Approximate values from a learned model for materials that may not exist:

formula	method	remark	electron barrier [eV]
TaSb₂ (001) [C2/m]/MnS (100) [Fm-3m] interface	ML-r²SCAN+rVV10 with HSE06 band edges	this method failed a lab check	1.3
Mo (111) [Im-3m]/Pd₃P₂S₈ (0001) [P-3m1] interface	ML-r²SCAN+rVV10 with HSE06 band edges	this method failed a lab check	1.0
Ag (111) [Fm-3m]/NdAlO₃ (0001) [R-3c] interface, coincidence cell 4	ML-r²SCAN+rVV10 with HSE06 band edges	this method failed a lab check; 4f levels left out	1.5
Cmcm ZrSi2(010) on Fm-3m Cs2PbCl6(100)	ML-r²SCAN+rVV10 with HSE06 band edges	this method failed a lab check	0.5